Rough figures, taken from calculations and perturbed at random

| Crystal | Space group | Case | Method | Remark | Result |
|---|---|---|---|---|---|
| 4H-SiC | P63mc | B on Si's site next to Mg on Si's site | approximate HSE06 hybrid DFT | B_Si–Mg_Si can rearrange into a lower defect | (-3/-2) level relative to the valence band maximum 2.38 eV |
| o-hafnium(IV) oxide | Pca2$_1$ | F$_{\mathrm{O}}$-V$_{\mathrm{O}}$ complex | approximate HSE06 hybrid DFT | - | E$_{bind}$ for neutral pair from neutral constituents (positive if bound) 0.52 eV |
| aluminium nitride (AlN) | - | Ga$_{\mathrm{Al}}$-N$_{\mathrm{i}}$ complex | approximate HSE06 hybrid DFT | - | E$_{bind}$ for (Ga$_{\mathrm{Al}}$-N$_{\mathrm{i}}$)$^{×}$ formed from Ga$_{\mathrm{Al}}^{×}$ + N$_{\mathrm{i}}^{×}$ (positive if bound) -0.01 eV |
| gallium monoarsenide (GaAs) | - | As$_{\mathrm{Ga}}$-Zn$_{\mathrm{Ga}}$ complex | approximate HSE06 hybrid DFT | - | E$_{bind}$ for (As$_{\mathrm{Ga}}$-Zn$_{\mathrm{Ga}}$)$^{×}$ formed from As$_{\mathrm{Ga}}^{•}$ + Zn$_{\mathrm{Ga}}$′ (positive if bound) 0.51 eV |
| ordered ferroelectric hafnium zirconate | - | Cu$_{\mathrm{i}}$ diffusion, 1+ charge state | approximate r2SCAN meta-GGA | - | migration energy along [1 0 0] 0.93 eV |
| Ge | Fd-3m | Bi migration by the vacancy mechanism, diamond-cubic, on Ge's site, paired with a vacancy of Ge, charge -2, unpaired electrons: 1 | approximate r2SCAN meta-GGA | At the lowest form or the saddle a carrier is only weakly bound, and spreads over much of the supercell; The program warned of excitonic_instability at the lowest form or on the highest hop, so an electronic state may not be the lowest | barrier to long-range migration in three dimensions 0.9 eV |
| rutile tin(IV) oxide | - | Ag$_{\mathrm{i}}$ diffusion, 2+ charge state, unpaired electrons: 1 | approximate r2SCAN meta-GGA | - | migration energy along [0 0 1] 0.09 eV |
| c-diindium trioxide | - | F$_{\mathrm{i}}$-F$_{\mathrm{i}}$ complex | approximate HSE06 hybrid DFT | F_i–F_i(0) can rearrange into a lower defect; F_i–F_i can rearrange into a lower defect | (-1/0) level relative to the valence band maximum 1.34 eV |